Machine-learning estimates for materials that may not exist (not first-principles results)

* Rb2SrCaBr6 (C2/c): ML-r²SCAN + SOC CB spin splitting 0.0 meV
* K14Pa2C6NClO9 (P21/m): ML-r²SCAN + SOC CB spin splitting 0.0 meV
* EuSrCl4 (C2/m): ML-r²SCAN + SOC CB spin splitting 0.0 meV
* Ba2NI (R-3m): ML-r²SCAN + SOC CB spin splitting 0.0 meV
* Bi7Nb3O18 (P1): ML-r²SCAN + SOC CB spin splitting 28.6 meV
* Na3Cd2Br3Cl4 (Immm): ML-r²SCAN + SOC CB spin splitting 0.0 meV
* Fr3FeP2 (C2/c): ML-r²SCAN + SOC CB spin splitting 0.0 meV
* KCeAuTe3 (Cmcm): ML-r²SCAN + SOC CB spin splitting 0.0 meV
* NaAgBa2Br6 (R3): ML-r²SCAN + SOC CB spin splitting 0.0 meV
* orthorhombic Lu2Mo3O12: ML-r²SCAN + SOC CB spin splitting 0.0 meV
* Ca2In2S5 (P-3m1): ML-r²SCAN + SOC CB spin splitting 0.0 meV
* Ge12H13N3O4P (P-1): ML-r²SCAN + SOC CB spin splitting 0.0 meV
* HfHSeCl (R3m): ML-r²SCAN + SOC CB spin splitting 93.6 meV
* Sr3Se4I2 (C2/c): ML-r²SCAN + SOC CB spin splitting 0.0 meV
* Ag2CdO4 (I41/a): ML-r²SCAN + SOC CB spin splitting 0.0 meV
* Rb3ZnNCl2O3F2 (Pnma): ML-r²SCAN + SOC CB spin splitting 0.0 meV
* RbLiAl2Cl8 (R-3): ML-r²SCAN + SOC CB spin splitting 0.0 meV
* AgAc2HS3 (Immm): ML-r²SCAN + SOC CB spin splitting 0.0 meV
* PbSe2 (Pa-3): ML-r²SCAN + SOC CB spin splitting 0.0 meV
* C10H24N2O2 (P21): ML-r²SCAN + SOC CB spin splitting 0.0 meV
* C6H14N4O8S2 (Cc): ML-r²SCAN + SOC CB spin splitting 0.0 meV
* C10H10B2N4 (P21/m): ML-r²SCAN + SOC CB spin splitting 0.0 meV
* Lu2Zr3Bi2O12 (P-1): ML-r²SCAN + SOC CB spin splitting 0.0 meV
* KCd4Nb3O12 (Cc): ML-r²SCAN + SOC CB spin splitting 0.0 meV